A B_C center in magnesium sesquicarbide (Pnnm) (in the growth that favours it most) was studied in ML-r2SCAN with HSE06 band edges (remark: further charges may be stable), where its formation energy with the Fermi level at midgap equals 0.42 eV.